Within ML-r²SCAN, La2MnAg7Se2S3 (P-3m1, No. 164) is found to have an estimated VBM–CBM gap of 0.0 eV.